# Properties predicted by machine learning for real and hypothetical materials

Au2Pt3Sn3CuZr3 (P-31m) | ML-r2SCAN | resistivity–mean free path product along the worst axis 40 ×10⁻¹⁶ Ω m²
Ru2TaHf (P4/mmm) | ML-r2SCAN | resistivity–mean free path product along the worst axis 12 ×10⁻¹⁶ Ω m²
Ni5CuCa6 (Cmmm) | ML-r2SCAN | resistivity–mean free path product along the worst axis 22 ×10⁻¹⁶ Ω m²
HgNiY6 (I4/mmm) | ML-r2SCAN | resistivity–mean free path product along the worst axis 51 ×10⁻¹⁶ Ω m²
Sn4Ga2Mn6Zr (Pm) | ML-r2SCAN | resistivity–mean free path product along the worst axis 29 ×10⁻¹⁶ Ω m²
Bi3Sr9N2 (P-3m1) | ML-r²SCAN+rVV10 | resistivity–mean free path product along the worst axis 57 ×10⁻¹⁶ Ω m²
GaRh2Sr3 (P4/mmm) | ML-r2SCAN | resistivity–mean free path product along the worst axis 25 ×10⁻¹⁶ Ω m²
InBiIr2Pd2 (Imm2) | ML-r2SCAN | resistivity–mean free path product along the worst axis 24 ×10⁻¹⁶ Ω m²
LaAlN (P4/nmm) | ML-r²SCAN+rVV10 | resistivity–mean free path product along the worst axis 35 ×10⁻¹⁶ Ω m²
Rh5Ni30V3La3Ba3 (P1) | ML-r2SCAN | resistivity–mean free path product along the worst axis 50 ×10⁻¹⁶ Ω m²
Al3CuBa (I4mm) | ML-r2SCAN | resistivity–mean free path product along the worst axis 17 ×10⁻¹⁶ Ω m²
MnAl5Ga2 (P4/mmm) | ML-r2SCAN | resistivity–mean free path product along the worst axis 17 ×10⁻¹⁶ Ω m²
InPt2PdBa8 (P2/m) | ML-r2SCAN | resistivity–mean free path product along the worst axis 62 ×10⁻¹⁶ Ω m²
IrAu2Ba8 (C2/m) | ML-r2SCAN | resistivity–mean free path product along the worst axis 61 ×10⁻¹⁶ Ω m²
W2Mo3Tc8Fe18Ta6 (Amm2) | ML-r2SCAN | resistivity–mean free path product along the worst axis 25 ×10⁻¹⁶ Ω m²
Hf2GeSi (P21/c) | ML-r2SCAN | resistivity–mean free path product along the worst axis 41 ×10⁻¹⁶ Ω m²
Au11Ru7Ni14Li2Rb (Pm) | ML-r2SCAN | resistivity–mean free path product along the worst axis 71 ×10⁻¹⁶ Ω m²
Ni9Sn2Te (P4/mmm) | ML-r2SCAN | resistivity–mean free path product along the worst axis 35 ×10⁻¹⁶ Ω m²
Co5ZrO2 (Immm) | ML-r2SCAN | resistivity–mean free path product along the worst axis 49 ×10⁻¹⁶ Ω m²
In3Ca7 (C2/m) | ML-r2SCAN | resistivity–mean free path product along the worst axis 75 ×10⁻¹⁶ Ω m²
Ti2RhSiP4 (Fmm2) | ML-r2SCAN | resistivity–mean free path product along the worst axis 29 ×10⁻¹⁶ Ω m²
Sc2La7CaSe10 (P-3m1) | ML-r²SCAN+rVV10 | resistivity–mean free path product along the worst axis 25 ×10⁻¹⁶ Ω m²
ZrMg5 (P-62m) | ML-r2SCAN | resistivity–mean free path product along the worst axis 22 ×10⁻¹⁶ Ω m²
AuNiCu3In3Sc2Hf2 (Fddd) | ML-r2SCAN | resistivity–mean free path product along the worst axis 32 ×10⁻¹⁶ Ω m²